Pb3Ga3Ge2SbO14 (space group P321) was studied in ML-HSE06, where its estimated band gap equals 3.94 eV.
CaSbScGeO6 (space group No. 7) was studied in ML-HSE06, where its estimated band gap equals 3.85 eV.
Sr3BaN2H2 (space group No. 8) was studied in ML-HSE06, where its estimated band gap equals 2.48 eV.
ZrSnO3 (space group No. 148) was studied in ML-DD-r²SCANH with spin-orbit coupling, where its estimated band gap equals 3.64 eV.